Output of a DFT surrogate for real and hypothetical materials:

At the ML-r²SCAN+rVV10 level, Ir(001) on WO2(100) (tugarinovite structure) (remark: this method failed a lab check) shows a work of separation of 2.7 J/m².
According to ML-r²SCAN+rVV10, CoAl (110)/anti-rutile-type Ti2N (110) (remark: this method failed a lab check) has a work of separation of 3.2 J/m².
According to ML-r²SCAN+rVV10, Ir (111)/antifluorite-type Na2O (111) (remark: this method failed a lab check) has a work of separation of 0.7 J/m².
According to ML-r²SCAN+rVV10, Sn(100) on ZrO2(001) (baddeleyite structure) (remark: this method failed a lab check) has a work of separation of 0.6 J/m².
According to ML-r²SCAN+rVV10, Mo(110) on Ca-ended CaTiO3(010) (orthorhombic perovskite structure) (remark: this method failed a lab check) has a work of separation of 1.3 J/m².
At the ML-r²SCAN+rVV10 level, Os (0001)/matlockite-type LaOBr (001) (remark: this method failed a lab check) shows a work of separation of 0.5 J/m².
According to ML-r²SCAN+rVV10, Pb (001)/molybdenum disilicide-type WSi2 (101) (remark: this method failed a lab check) has a work of separation of 1.4 J/m².
At the ML-r²SCAN+rVV10 level, Rh(001) on HfN(001) (rock salt structure) (remark: this method failed a lab check) shows a work of separation of 4.5 J/m².
According to ML-r²SCAN+rVV10, Ir (111)/rock salt-type LiF (110) (remark: this method failed a lab check) has a work of separation of 0.6 J/m².
According to ML-r²SCAN+rVV10, W (110)/calcium hexaboride-type YB6 (111) (remark: this method failed a lab check) has a work of separation of 3.5 J/m².
At the ML-r²SCAN+rVV10 level, In (101)/anti-rutile-type Ti2N (110) (remark: this method failed a lab check) shows a work of separation of 2.6 J/m².
At the ML-r²SCAN+rVV10 level, Rh(111) on SrF2(110) (fluorite structure) (remark: this method failed a lab check) shows a work of separation of 0.6 J/m².
At the ML-r²SCAN+rVV10 level, Rh(111) on Y2O3(110) (bixbyite structure) (remark: this method failed a lab check) shows a work of separation of 1.6 J/m².
According to ML-r²SCAN+rVV10, Sb(0001) on RuSi(110) (caesium chloride structure) (remark: this method failed a lab check) has a work of separation of 1.1 J/m².
According to ML-r²SCAN+rVV10, Pd (001)/B-ended aluminium diboride-type YB2 (0001) (remark: this method failed a lab check) has a work of separation of 5.0 J/m².
At the ML-r²SCAN+rVV10 level, CoAl(110) on GeO2(0001) (quartz structure) (remark: this method failed a lab check) shows a work of separation of 0.4 J/m².
According to ML-r²SCAN+rVV10, Pd (001)/HfO2 (100) (polar orthorhombic hafnia type) (remark: this method failed a lab check) has a work of separation of 1.4 J/m².
According to ML-r²SCAN+rVV10, CuAu (101)/Al-ended 211 MAX-type Nb2AlC (0001) (remark: this method failed a lab check) has a work of separation of 3.3 J/m².
At the ML-r²SCAN+rVV10 level, V(110) on NbN(001) (rock salt structure) (remark: this method failed a lab check) shows a work of separation of 3.7 J/m².
At the ML-r²SCAN+rVV10 level, Fe (110)/Ta-ended TaN (0001) (ε-TaN type) (remark: this method failed a lab check) shows a work of separation of 5.7 J/m².
According to ML-r²SCAN+rVV10, CuAu (101)/B-ended aluminium diboride-type YB2 (0001) (remark: this method failed a lab check) has a work of separation of 3.4 J/m².
According to ML-r²SCAN+rVV10, Hf (0001)/molybdenum disilicide-type WSi2 (101) (remark: this method failed a lab check) has a work of separation of 4.3 J/m².
According to ML-r²SCAN+rVV10, Pd (111)/BaO-ended cubic perovskite-type BaSnO3 (001) (remark: this method failed a lab check) has a work of separation of 0.9 J/m².
According to ML-r²SCAN+rVV10, Ti (0001)/WC-ended ζ-Fe2N-type W2C (110) (remark: this method failed a lab check) has a work of separation of 5.6 J/m².
According to ML-r²SCAN+rVV10, Sc (0001)/thortveitite-type Sc2Si2O7 (111) (remark: this method failed a lab check) has a work of separation of 2.1 J/m².
At the ML-r²SCAN+rVV10 level, Be (0001)/fluorite-type CaF2 (111) (remark: this method failed a lab check) shows a work of separation of 0.4 J/m².
According to ML-r²SCAN+rVV10, Ag(111) on W-ended W2B(001) (CuAl2 structure) (remark: this method failed a lab check) has a work of separation of 3.2 J/m².
According to ML-r²SCAN+rVV10, Au (001)/X1 oxyorthosilicate-type La2SiO5 (−101) (remark: this method failed a lab check) has a work of separation of 0.8 J/m².
According to ML-r²SCAN+rVV10, Sn (100)/rock salt-type VN (001) (remark: this method failed a lab check) has a work of separation of 1.0 J/m².
At the ML-r²SCAN+rVV10 level, Re (0001)/olivine-type BeAl2O4 (101) (remark: this method failed a lab check) shows a work of separation of 1.5 J/m².
At the ML-r²SCAN+rVV10 level, Pb (111)/Hf-ended aluminium diboride-type HfB2 (0001) (remark: this method failed a lab check) shows a work of separation of 2.6 J/m².
According to ML-r²SCAN+rVV10, Ta (110)/CrB-type NbB (010) (remark: this method failed a lab check) has a work of separation of 4.8 J/m².